# ML estimates for possibly hypothetical materials

| Compound | Symmetry | Theory | Incompressibility [GPa] |
|---|---|---|---|
| CrGe2S6 | P-31m | ML-r2SCAN | 33 |
| Li7W5O16 | P-1 | ML-r2SCAN+U | 95 |
| ZnIn2SnP4 | I-42m | ML-r2SCAN | 70 |
| SrCa6Pd3O12 | Amm2 | ML-r2SCAN+U | 117 |